Estimated by a model fitted to DFT

## γ′-Cu3Al (001) with a cubic VN (100) overlayer
surrogate r2SCAN+rVV10 results
work of separation: 1.6 J/m²

## orthorhombic ZnGeN2 (100) with a hexagonal Dy (10-11) overlayer
surrogate r2SCAN+rVV10 results
remark: this method failed a lab check: work of separation
work of separation: 3.22 J/m²